- La3PrAg20 (Cmmm), (201) surface: an ML model of the study of adsorption in HSE06+D4 (starting from r2SCAN's structures) adsorption energy of CO by HSE06+D4 -1.3 eV